Surrogate-model predictions

## Fm-3m Pd(110) on Pnma SrSnO3(001)
estimated r2SCAN+rVV10 results
remark: this method failed a lab check: work of separation
work of separation W$_{sep}$: 1.8 J/m2

## CaO (100)/CoAsS (010) interface
estimated r2SCAN+rVV10 results
work of separation W$_{sep}$: 0.55 J/m2

## Ti$_{6}$O (10-10)/Mo$_{5}$Ge$_{3}$ (100) interface
estimated r2SCAN+rVV10 results
work of separation W$_{sep}$: 4.6 J/m2

## Ag$_{3}$Sn (100)/MoB$_{2}$ (10-14) interface
estimated r2SCAN+rVV10 results
work of separation W$_{sep}$: 2.19 J/m2

## Pm-3m NbRh3(100) on I4/mmm Ba3In2O6(001)
estimated r2SCAN+rVV10 results
remark: this method failed a lab check: work of separation
work of separation W$_{sep}$: 1.85 J/m2

## Fm-3m ScB12(110) on C2/c Ta6S(100)
estimated r2SCAN+rVV10 results
work of separation W$_{sep}$: 4.98 J/m2

## KYS$_{2}$ (0001)/RbHoS$_{2}$ (11-20) interface
estimated r2SCAN+rVV10 results
work of separation W$_{sep}$: 0.35 J/m2

## BaSnO$_{3}$ (110)/Co$_{3}$O$_{4}$ (110) interface
estimated r2SCAN+rVV10 results
work of separation W$_{sep}$: 2.61 J/m2

## CaPtO$_{3}$ (110)/RuIn$_{3}$ (101) interface
estimated r2SCAN+rVV10 results
work of separation W$_{sep}$: 2.88 J/m2

## InTe (110)/TmAu (111) interface
estimated r2SCAN+rVV10 results
work of separation W$_{sep}$: 1.97 J/m2

## hexagonal MoTe$_{2}$ (0001)/Rb$_{2}$O (111) interface
estimated r2SCAN+rVV10 results
work of separation W$_{sep}$: 0.35 J/m2

## CaGeN$_{2}$ (001)/TmN (100) interface
estimated r2SCAN+rVV10 results
work of separation W$_{sep}$: 1.55 J/m2

## Ba$_{2}$ZrS$_{4}$ (001)/PbTe (100) interface
estimated r2SCAN+rVV10 results
work of separation W$_{sep}$: 0.5 J/m2

## ScPt$_{3}$ (100)/TaON (111) interface
estimated r2SCAN+rVV10 results
remark: this method failed a lab check: work of separation
work of separation W$_{sep}$: 2.24 J/m2

## β-Co (110)/Nd$_{2}$O$_{2}$Se (0001) interface
estimated r2SCAN+rVV10 results
remark: this method failed a lab check: work of separation
work of separation W$_{sep}$: 1.73 J/m2

## Y$_{3}$Ge$_{5}$ (010)/Cr$_{2}$AlC (0001) interface
estimated r2SCAN+rVV10 results
work of separation W$_{sep}$: 3.33 J/m2

## Tl (10-10)/HfSiO$_{4}$ (100) interface
estimated r2SCAN+rVV10 results
remark: this method failed a lab check: work of separation
work of separation W$_{sep}$: 0.52 J/m2

## La (111)/ZrC (110)
estimated r2SCAN+rVV10 results
remark: this method has passed no lab check, and failed one on pairs that react
work of separation W$_{sep}$: 3.43 J/m2

## Pd(001) on Li2O(110) (antifluorite structure)
estimated r2SCAN+rVV10 results
remark: this method failed a lab check: a work of adhesion's change between two substrates
work of separation W$_{sep}$: 1.43 J/m2

## Imm2 Cu2GeTe3(121) on P63/mmc Lu(10-10)
estimated r2SCAN+rVV10 results
work of separation W$_{sep}$: 2.86 J/m2

## Pt (100)/RuAl$_{2}$ (111) interface
estimated r2SCAN+rVV10 results
remark: this method failed a lab check: work of separation
work of separation W$_{sep}$: 4.65 J/m2

## Cu$_{3}$AsS$_{4}$ (010)/GaSb (110) interface
estimated r2SCAN+rVV10 results
work of separation W$_{sep}$: 0.75 J/m2

## LaRh$_{2}$ (110)/Y$_{5}$Ge$_{3}$ (10-10) interface
estimated r2SCAN+rVV10 results
work of separation W$_{sep}$: 3.12 J/m2

## Hf$_{2}$S (10-10)/Ca$_{3}$GeO (110) interface
estimated r2SCAN+rVV10 results
remark: this method failed a lab check: work of separation
work of separation W$_{sep}$: 1.86 J/m2

## FeSi (110)/GdGaO$_{3}$ (100) interface
estimated r2SCAN+rVV10 results
work of separation W$_{sep}$: 1.43 J/m2

## Ta$_{2}$O$_{5}$ (111)/Si$_{2}$N$_{2}$O (110) interface
estimated r2SCAN+rVV10 results
work of separation W$_{sep}$: 2.09 J/m2

## Pm-3m YMg(100) on Pm-3m SrTiO3(100)
estimated r2SCAN+rVV10 results
remark: this method failed a lab check: work of separation
work of separation W$_{sep}$: 3.76 J/m2

## Pnma IrSi(011) on I41/a BaWO4(101)
estimated r2SCAN+rVV10 results
remark: this method failed a lab check: work of separation
work of separation W$_{sep}$: 0.8 J/m2

## Cr$_{2}$AlC (0001)/AlAsO$_{4}$ (10-12) interface
estimated r2SCAN+rVV10 results
remark: this method failed a lab check: work of separation
work of separation W$_{sep}$: 2.84 J/m2

## Fd-3m PrPt2(110) on Immm Na2PtO2(010)
estimated r2SCAN+rVV10 results
remark: this method failed a lab check: work of separation
work of separation W$_{sep}$: 1.51 J/m2

## TiIr$_{3}$ (110)/TiSb$_{2}$ (112) interface
estimated r2SCAN+rVV10 results
work of separation W$_{sep}$: 3.92 J/m2

## PtGe (011)/ZnAl$_{2}$Se$_{4}$ (100) interface
estimated r2SCAN+rVV10 results
remark: this method failed a lab check: work of separation
work of separation W$_{sep}$: 0.46 J/m2